Machine-learning estimates, not calculations

Crystal	Method	Remark	Ideal work of separation [J/m²]
Pnma BaCu2S2(101) on Fm-3m Na2Se(111)	ML-predicted r²SCAN+rVV10	-	0.35
Tc(0001)/SrAl4O7(100) junction	ML-predicted r²SCAN+rVV10	this method failed a lab check: work of separation	1.07